# Values estimated by a neural network (not first-principles results)

With ML-r²SCAN, we obtain for Sr4V4IO15 in P4/n an isotropic average of the lattice thermal conductivity tensor at 300 K without isotopic disorder (phonon Boltzmann equation, r2SCAN meta-GGA) of 1.52 W/m-K.
Calculations on NaHf7TaV7N23 in C2/c (temperature: 300) with ML-r²SCAN yield an isotropic average of the lattice thermal conductivity tensor at 300 K without isotopic disorder (phonon Boltzmann equation, r2SCAN meta-GGA) of 4.4 W/m-K.
Calculations on CoMnO3 in R-3 (at 300 K) with ML-r2SCAN+U yield an isotope-pure lattice thermal conductivity (LTC) of 18.5 W/m-K.
With ML-r²SCAN, we obtain for nickel diphosphide (NiP2) in C2/c an isotropic average of the lattice thermal conductivity tensor at 300 K without isotopic disorder (phonon Boltzmann equation, r2SCAN meta-GGA) of 48 W/m-K.
With ML-r²SCAN, we obtain for RaPbSi2O6 in Cmcm (at a temperature of 300 K) an isotope-pure lattice thermal conductivity (LTC) of 2.34 W/m-K.
Calculations on MnPd3O8 in P2/m with ML-r²SCAN yield an isotropic average of the lattice thermal conductivity tensor at 300 K without isotopic disorder (phonon Boltzmann equation, r2SCAN meta-GGA) of 58 W/m-K.
Calculations on VTe6W6O20 in I23 (at a temperature of 300 K) with ML-r2SCAN+U yield an isotope-pure lattice thermal conductivity (LTC) of 2.39 W/m-K.
Calculations on Nb2S9 in P2/m (at a temperature of 300 K) with ML-r²SCAN yield an isotope-pure lattice thermal conductivity (LTC) of 2.45 W/m-K.
With ML-r2SCAN+U, we obtain for Ga2SiO4 in Pnma (at a temperature of 300 K) an isotope-pure lattice thermal conductivity (LTC) of 5.1 W/m-K.
Calculations on C12H16N2O5S in P-1 (at a temperature of 300 K) with ML-r2SCAN+rVV10 yield an isotope-pure lattice thermal conductivity (LTC) of 1.53 W/m-K.
With ML-r²SCAN, we obtain for Cu2CdGeTeS3 in Cm an isotropic average of the lattice thermal conductivity tensor at 300 K without isotopic disorder (phonon Boltzmann equation, r2SCAN meta-GGA) of 3.8 W/m-K.
With ML-r²SCAN, we obtain for CdGaF5 in C2/c (at a temperature of 300 K) an isotope-pure lattice thermal conductivity (LTC) of 2.10 W/m-K.
Calculations on Na2Pb3CeSe6 in C2/m (at a temperature of 300 K) with ML-r2SCAN+rVV10 yield an isotope-pure lattice thermal conductivity (LTC) of 1.13 W/m-K.
With ML-r2SCAN+rVV10, we obtain for K2Cu2ThTe4 in Pmn21 an isotropic average of the lattice thermal conductivity tensor at 300 K without isotopic disorder (phonon Boltzmann equation, r2SCAN meta-GGA) of 0.81 W/m-K.
With ML-r2SCAN+rVV10, we obtain for Mg2ZnSi4HgAs8 in Cc (at a temperature of 300 K) an isotope-pure lattice thermal conductivity (LTC) of 4.3 W/m-K.
Calculations on Y4Mg5Sc6S20 in Pnma (at a temperature of 300 K) with ML-r²SCAN yield an isotope-pure lattice thermal conductivity (LTC) of 1.96 W/m-K.
Calculations on Ra3HfZr2O9 in P-3m1 (at a temperature of 300 K) with ML-r²SCAN yield an isotope-pure lattice thermal conductivity (LTC) of 5.2 W/m-K.
Calculations on Tl2MoSe4 in I-42m (at a temperature of 300 K) with ML-r²SCAN yield an isotope-pure lattice thermal conductivity (LTC) of 0.36 W/m-K.
Calculations on Mn2GaCr3S8 in R-3m (at a temperature of 300 K) with ML-r²SCAN yield an isotope-pure lattice thermal conductivity (LTC) of 11.9 W/m-K.
Calculations on CaLa12Si4O27 in P-3 (at a temperature of 300 K) with ML-r²SCAN yield an isotope-pure lattice thermal conductivity (LTC) of 1.90 W/m-K.
Calculations on Au2RuO5 in Pnnm with ML-r²SCAN yield an isotropic average of the lattice thermal conductivity tensor at 300 K without isotopic disorder (phonon Boltzmann equation, r2SCAN meta-GGA) of 10.9 W/m-K.
Calculations on GeAsSe in P31c with ML-r²SCAN yield an isotropic average of the lattice thermal conductivity tensor at 300 K without isotopic disorder (phonon Boltzmann equation, r2SCAN meta-GGA) of 7.1 W/m-K.
With ML-r²SCAN, we obtain for KSmP2S7 in P21/c (temperature: 300) an isotropic average of the lattice thermal conductivity tensor at 300 K without isotopic disorder (phonon Boltzmann equation, r2SCAN meta-GGA) of 0.56 W/m-K.
Calculations on Pd3PtSe4S2O2 in P1 (temperature: 300) with ML-r2SCAN+rVV10 yield an isotropic average of the lattice thermal conductivity tensor at 300 K without isotopic disorder (phonon Boltzmann equation, r2SCAN meta-GGA) of 10.2 W/m-K.